ML estimates for possibly hypothetical materials

We ran ML-r2SCAN on Ag2Mn3 [Cmc2_1, #36] and found that its reflectivity at the bottom of the spectral dip is 47 %.